# ML estimates for materials that may not exist (not calculations)

ML-r2SCAN+rVV10 gives the K(110)–TaSi2(0001) (C40 structure) interface (remark: this method failed a lab check) a work of interfacial separation per unit area of 0.92 J m⁻².
ML-r2SCAN with HSE06 band edges gives the VGe2/GaN(000-1) metal-semiconductor junction (remark: this method failed a lab check) a Schottky barrier height for electrons of 0.70 eV.
ML-r2SCAN+rVV10 predicts that a (101)-oriented barium magnesium tungstate surface (P222) has an E_surf of 1.34 J m⁻².
ML-r2SCAN with hybrid band edges gives amorphous AlON2 on GaN (remark: a learned potential made the glass; this method failed a lab check) a conduction-edge offset (barrier for electrons) of 1.50 eV.
ML-r2SCAN+rVV10 predicts that 1L SnS2 supported on HfTe2 has an unrelaxed work of separation W_sep of 0.21 J m⁻².
ML-G0W0 with spin-orbit coupling gives Sn2ZrSe6 (P3m1) a predicted E_g of 0.98 eV.
ML-DFT-r2SCAN predicts that TaRb3Te2Se2 (Pnma) has an E_form of -1.18 eV/atom.
ML-DD-RSH-CAM gives P replacing Se in CuYBaSe3 (Cmcm) (remark: further charges may be stable) a (0/-1) level relative to the valence band maximum of 0.79 eV.
ML-DFT-r2SCAN gives the (0001) surface of Cu7BiPd6Pt (R-3m) an E_surf of 1.10 J m⁻².
ML-r2SCAN+rVV10 with HSE06 band edges gives I4/mmm HfH2(101) on Pnma GeSe(100) (remark: this method failed a lab check) a Schottky barrier height for electrons of 0.35 eV.
ML-DFT-HSE06 predicts that holmium orthoniobate (P2/c) has an ε(0) of 17.2.
ML-DFT-r2SCAN gives non-crystalline H4N36Ta60 (ρ = 2.608 g/cm³) (remark: a learned potential made the glass) a zero-frequency dielectric constant of 17.3.